Properties predicted by machine learning for known or invented materials (not calculations)

ML-r²SCAN gives CePH (P63/mmc) a compression modulus of 84 GPa.
ML-r²SCAN predicts that Sr2LaIr3O12 (R-3m) has a compression modulus of 114 GPa.
ML-r²SCAN predicts that ScRu₄Ga₃ (No. 47) has a compression modulus of 204 GPa.
ML-r²SCAN+rVV10 gives Mn₇Ge₇Pd₂₉Se₂₅ (No. 166) a compression modulus of 98 GPa.